tetragonal Li₂GaAlO₄ (space group I-42m) | ML-HSE06 | formation energy per atom: -2.4 eV/atom